Values estimated by a neural network (not first-principles results)

Q: What does ML-r²SCAN give for AuLa2O4 (space group I4/mmm)?
A: The ρλ product along the best axis is 21.6 ×10⁻¹⁶ Ω m².

Task: estimate the ML-r²SCAN result for AsGeLa4 (space group P4/mcc).
Answer: ρλ product along the best axis 22.3 ×10⁻¹⁶ Ω m²

Task: estimate the ML-r²SCAN result for Bi2PdRh2 (space group R-3m).
Answer: ρλ product along the best axis 12.2 ×10⁻¹⁶ Ω m²

Task: estimate the ML-r²SCAN result for BaCa14Mg (space group Amm2).
Answer: ρλ product along the best axis 31.4 ×10⁻¹⁶ Ω m²

Task: estimate the ML-r²SCAN result for GeNb2V (space group Ama2).
Answer: ρλ product along the best axis 12.7 ×10⁻¹⁶ Ω m²

Q: What does ML-r²SCAN give for CHf3Pd (space group Cmcm)?
A: The ρλ product along the best axis is 13.4 ×10⁻¹⁶ Ω m².

Q: What does ML-r2SCAN+rVV10 give for Y12Ho6Zn4Ga2Ru3 (space group P-62m)?
A: The ρλ product along the best axis is 29.2 ×10⁻¹⁶ Ω m².

Q: What does ML-r²SCAN give for Au5CaMg (space group P4/mmm)?
A: The ρλ product along the best axis is 11.8 ×10⁻¹⁶ Ω m².